Machine-learning estimates, not calculations

Crystal  Theory  Remark  Interfacial work of separation [J/m2]
cubic LiZn (110)/orthorhombic RuSb<sub>2</sub> (010) stack  estimated r²SCAN+rVV10  this method failed a lab check: work of separation  1.7
Cu3Au-type HfIr<sub>3</sub> (111)/hexagonal Be (0001) stack  estimated r²SCAN+rVV10  -  4.7
Nb(110) on ZrSiO4(100) (zircon structure)  estimated r²SCAN+rVV10  this method failed a lab check: a work of adhesion's change between two substrates  1.6
CsCl-type ErMg (110)/tetragonal Ba<sub>2</sub>ZrO<sub>4</sub> (110) stack  estimated r²SCAN+rVV10  this method failed a lab check: work of separation  1.6
orthorhombic Cu<sub>3</sub>Sn (100)/monoclinic Ag<sub>2</sub>ZnSiO<sub>4</sub> (010) stack  estimated r²SCAN+rVV10  this method failed a lab check: work of separation  1.3
orthorhombic P<sub>2</sub>O<sub>5</sub> (100)/cubic BeS (100) stack  estimated r²SCAN+rVV10  -  0.6
face-centered cubic Pd (111)/tetragonal Ba<sub>2</sub>HfS<sub>4</sub> (110) stack  estimated r²SCAN+rVV10  this method failed a lab check: work of separation  1.7
Fm-3m Au(110) on Fm-3m HoTe(100)  estimated r²SCAN+rVV10  -  1.9
P4/mmm MnIr(112) on F-43m GaAs(100)  estimated r²SCAN+rVV10  this method failed a lab check: work of separation  2.6
monoclinic Ni<sub>3</sub>Sn<sub>4</sub> (20-1)/cubic LaH<sub>2</sub> (111) stack  estimated r²SCAN+rVV10  -  1.8
NiAl(110) on Ta2Si(112) (CuAl2 structure)  estimated r²SCAN+rVV10  this method has passed no lab check, and failed one on pairs that react  3.3
hexagonal Zn (0001)/cubic RbCl (110) stack  estimated r²SCAN+rVV10  this method failed a lab check: work of separation  0.3